Crystal & Symmetry & Theory & Maximum piezoelectric coupling k² for the thickness mode [%] \\
\hline
GdGa3(BO3)4 & R32 & ML-r2SCAN+U and HSE06 & 2.5 \\
Dy$_3$(WO$_6$)(BO$_3$) & P3m1 & ML-DFT-r2SCAN & 2.0 \\
Ba$_2$WO$_3$Cl$_4$ & Cc & ML-DFT-r2SCAN & 3.4 \\
LiZnP & F-43m & ML-DFT-r2SCAN & 2.7 \\
AlIn$_6$BO$_{12}$ & R3 & ML-r2SCAN+U & 2.5 \\
CrHfNbO$_6$ & P4$_2$nm & ML-r2SCAN+U and HSE06 & 0.3 \\
CuCoV$_2$O$_7$ & P1 & ML-r2SCAN+U and HSE06 & 1.4 \\
Ag$_2$CdGeS$_4$ & Pna2$_1$ & ML-DFT-r2SCAN & 2.1 \\
Cs12Mn2Au2S11 & P63mc & ML-r2SCAN and HSE06 & 1.0 \\
BaIrUO$_6$ & P312 & ML-r2SCAN and HSE06 & 0.3 \\
CsAu(IO$_3$)$_4$ & C2 & ML-DFT-r2SCAN & 9.2 \\
ScV$_3$O$_9$ & Cc & ML-DFT-r2SCAN & 0.9 \\
chalcopyrite BeSiP$_2$ & - & ML-DFT-r2SCAN & 0.2 \\
MoPb3WO8 & C2 & ML-r2SCAN+U and HSE06 & 9.5 \\
Ag$_3$SnBr$_7$ & Cm & ML-DFT-r2SCAN & 2.1 \\